BaCl₆Sn₂ (P3̄1m) | ML-HSE06 | estimated energy gap: 3.92 eV
SrCaAsI (R3m) | ML-HSE06 | estimated energy gap: 2.19 eV
CaCdMg₂S₄ (I4̄2m) | ML-GW (G₀W₀@r2SCAN) | estimated energy gap: 4.50 eV
CsF₉Fr₂Sb₃ (I4/mmm) | ML-HSE06 | estimated energy gap: 0.00 eV
C₃₀H₄₆ (P1̄) | ML-HSE06 | estimated energy gap: 4.34 eV
Al₁₆Hf₇O₄₀Si (Pmm2) | ML-HSE06 | estimated energy gap: 5.78 eV
Au₂P₂S₆ (P4̄m2) | ML-HSEsol | estimated energy gap: 1.49 eV
Ca₆N₂Te₃ (I4/mmm) | ML-HSE06 | estimated energy gap: 2.08 eV